Approximate values from a learned model (not first-principles results)

[ML-r2SCAN+rVV10 with HSE06 band edges] InGaN2 (100) [wurtzite (11-20)]/CaPtF6 (01-12) interface: valence-band edge of InGaN2 above that of CaPtF6 = 2.36 eV
[an ML model of a dielectric-dependent hybrid + spin-orbit coupling] LaGaO3/BaTiO3 heterojunction, coherently strained to (001)-oriented KNbO3 (remark: this method failed a lab check): valence-band edge of LaGaO3 above that of BaTiO3 = -0.28 eV